ML estimates for real and hypothetical materials (not first-principles results).

Calculations on La1 Sn1 Zn3 (space group P4mm) with ML-DFT (r2SCAN) yield a lowest plasmon energy ħω_pl of 12.7 eV.
With ML-DFT (r2SCAN), we obtain for Cu9 Mn2 Mo1 (space group P4/mmm) a lowest plasma frequency ω$_p$ of 2.54 eV.
With ML-hybrid DFT (HSE06), we obtain for O1 S2 Sc2 (space group P-1) a reflectance in the transparent region below the gap of 0.172.
Calculations on a titanium-for-selenium substitution (Ti$_{\mathrm{Se}}$) in Sc1 Se2 (space group C2/m) (optimal growth conditions for forming the defect) with ML-r²SCAN with HSE06 band edges (remark: further charges may be stable) yield an E$_{form}$ at the VBM (q = 0) of 3.37 eV.